| Compound | Space group | System | Method | Remark | E_vac − E_VBM [eV] |
|---|---|---|---|---|---|
| NiTi₂O₅ | Cmcm, orthorhombic | (001)-oriented surface, from the bulk band edges | ML-r2SCAN+U | - | 6.02 |
| LaGaWO₆ | P3̄1c, trigonal | (0001)-oriented surface, from the bulk band edges | ML-HSE | - | 5.87 |
| Ca₄HfSb₄ | P4₂/nmc, tetragonal | (100)-oriented surface, from the bulk band edges | ML-HSE | - | 4.27 |
| PdInTaO₆ | P4₂nm, tetragonal | (110)-oriented surface, from the bulk band edges | ML-r²SCAN | - | 7.50 |
| Gd₂GeO₅ | Cmcm, orthorhombic | (100)-oriented surface, from the bulk band edges | ML-HSE | - | 6.38 |
| BaRe2(P2O7)2 | P-1 | (010) surface, from the bulk band edges | ML-HSE | - | 5.83 |
| ordered CsTe₀.₅S₁.₅ | P2₁/c, monoclinic | (111)-oriented surface, from the bulk band edges | ML-HSE | - | 5.09 |
| TaSbO₅ | P2₁/c, monoclinic | (302̄)-oriented surface, from the bulk band edges | ML-r²SCAN | - | 8.22 |
| CuAuSeS3 | P21/m | (001) surface, from the bulk band edges | ML-r²SCAN | - | 5.32 |
| GaAs | P6₃mc, hexagonal | (101̄0)-oriented surface, from the bulk band edges | ML-r²SCAN | - | 5.00 |
| LiDyV₄O₁₂ | C2/c, monoclinic | (010)-oriented surface, from the bulk band edges | ML-r²SCAN | 4f levels left out | 8.71 |
| LaCu2InO5 | Pna21 | (320) surface, from the bulk band edges | ML-HSE | - | 5.93 |
| Al2SiTe | I-42d | (101) surface, from the bulk band edges | ML-r²SCAN | - | 4.97 |
| DyTaO₄ | I4₁/a, tetragonal | (101)-oriented surface, from the bulk band edges | ML-r²SCAN | 4f levels left out | 5.92 |
| BaReO4F | C2/m | (31-1) surface, from the bulk band edges | ML-r²SCAN | - | 8.15 |
| Sr2NbWO6 | I-4m2 | (112) surface, from the bulk band edges | ML-r²SCAN | - | 3.60 |
| YBi₁₂Sc₁₁O₄₈ | C2, monoclinic | (310)-oriented surface, from the bulk band edges | ML-r2SCAN+U | - | 7.09 |
| LiCaAs | Pnma, orthorhombic | (111)-oriented surface, from the bulk band edges | ML-HSE | - | 3.44 |
| Pb₂P₃O₆Br | P2₁/m, monoclinic | (001)-oriented surface, from the bulk band edges | ML-HSE | - | 7.13 |
| Ca₂InGaSe₅ | Cmc2₁, orthorhombic | (130)-oriented surface, from the bulk band edges | ML-r2SCAN+rVV10 | - | 5.73 |
| CrSO₄·5H₂O | P1̄, triclinic | (012̄)-oriented surface, from the bulk band edges | ML-r2SCAN+U | - | 4.46 |
| CaSiO₃ | P1̄, triclinic | (001)-oriented surface, from the bulk band edges | ML-HSE | - | 7.29 |
| Cs2Te3 | Pnma | (210) surface, from the bulk band edges | ML-HSE | - | 4.17 |
| Li₂CaP₂O₇ | P1̄, triclinic | (010)-oriented surface, from the bulk band edges | ML-r²SCAN | - | 7.34 |
| Ag₂HgSiTe₄ | I4̄2m, tetragonal | (110)-oriented surface, from the bulk band edges | ML-HSE | - | 5.52 |
| Gd8Lu7YO24 | P-1 | (010) surface, from the bulk band edges | ML-r²SCAN | - | 4.62 |
| RbMgAlP₂ | P2/c, monoclinic | (111̄)-oriented surface, from the bulk band edges | ML-r²SCAN | - | 3.95 |
| K₂TcF₆ | P3̄m1, trigonal | (101̄0)-oriented surface, from the bulk band edges | ML-HSE | - | 6.51 |
| CaScCr₂O₈·2H₂O | P1̄, triclinic | (011̄)-oriented surface, from the bulk band edges | ML-HSE | - | 8.04 |
| Ba2AlPaO6 | Fm-3m | (110) surface, from the bulk band edges | ML-HSE | - | 6.98 |
| Ca3(AlO3)2 | R-3c | (10-11) surface, from the bulk band edges | ML-r²SCAN | - | 5.10 |
| Sr₃CoO₅ | I4/mcm, tetragonal | (114)-oriented surface, from the bulk band edges | ML-r2SCAN+U | - | 3.62 |